Calculated results with some random noise added

{"compound": "monoclinic HfO2", "space_group": "P21/c", "system": "In on Hf's site next to a vacancy of O", "method": "approximate HSE06", "binding energy E_b for (In_Hf-V_O)^3- from In_Hf^- + V_O^2- (positive = bound) [eV]": 1.48}
{"compound": "β-Ga2O3", "space_group": "C2/m", "system": "vacancy of O next to a vacancy of O", "method": "approximate HSE06", "binding energy E_b for neutral pair from neutral constituents (positive = bound) [eV]": -0.09}